These calculated values have been blurred a little, so none is exact

Formula; System; Functional; Binding energy Eb for neutral pair from neutral constituents (isolated defects minus complex) [eV]
wurtzite GaN; B_Ga-Li_i associate; approximate HSE06; -0.37